ML-r2SCAN gives C and Ta on each other's sites in Ta8C5 (space group P63mc) (charge: 0) a formation energy of a pair of neighbouring anti-site defects of 11.5 eV.
ML-r²SCAN+rVV10 predicts that Sc(0001) bonded to corundum-type Al2O3(11−20) (remark: this method failed a lab check) has an ideal work of separation (W_sep) of 2.5 J m⁻².
an ML model of the study of a defect (r²SCAN, against HSE06's band edges) gives chromium at the bismuth position in Ba2ErBiO6 (space group C2/m, monoclinic) (remark: further charges may be stable) a defect formation energy E_f (EF at midgap, most favorable chemical potentials) of 1.2 eV.
ML-r2SCAN gives a stack with a mixed oxide of zirconium (75%) and gallium (25%) between amorphous SiO2 and amorphous HfO2 (remark: a learned potential made the glass; this method failed a lab check; the HfO2 is largely crystalline) a threshold voltage shift of -0.05 V.